Surrogate-model predictions

2H-WS2 (space group P63/mmc), complex formed by interstitial fluorine and boron incorporated on the tungsten sublattice by ML-predicted HSE06 (remark: shallow levels aren't counted) => charge-state transition level (-/2-) referenced to the VBM 0.74 eV
GaN, complex formed by boron incorporated on the gallium sublattice and boron incorporated on the gallium sublattice by ML-estimated HSE06 (remark: shallow levels aren't counted) => charge-state transition level (+/0) referenced to the VBM 0.6 eV
theta-Al2O3, complex formed by interstitial copper and carbon incorporated on the oxygen sublattice by surrogate HSE06 (remark: shallow levels aren't counted) => charge-state transition level (2+/+) referenced to the VBM 2.06 eV
4H-SiC (space group P63mc), As on Si's site next to Mg on Si's site by estimated HSE06 (remark: shallow levels aren't counted) => charge-state transition level (0/-) referenced to the VBM 0.8 eV
β-Ga2O3 (space group C2/m), complex formed by indium incorporated on the gallium sublattice and antisite gallium on the oxygen sublattice by ML-estimated HSE06 (remark: shallow levels aren't counted) => charge-state transition level (5+/3+) referenced to the VBM 1.38 eV
monoclinic HfO2 (space group P21/c), complex formed by interstitial lithium and interstitial copper by estimated HSE06 (remark: shallow levels aren't counted) => charge-state transition level (3+/2+) referenced to the VBM 2.11 eV
ordered Hf0.5Zr0.5O2 (space group Pc), complex formed by titanium incorporated on the hafnium sublattice and rhenium incorporated on the hafnium sublattice, ordered arrangement of the alloy atoms by estimated HSE06 (remark: shallow levels aren't counted) => charge-state transition level (4-/5-) referenced to the VBM 5.44 eV
h-BN (space group P63/mmc), complex formed by hafnium incorporated on the boron sublattice and beryllium incorporated on the boron sublattice by surrogate HSE06 (remark: shallow levels aren't counted) => charge-state transition level (-/2-) referenced to the VBM 5.14 eV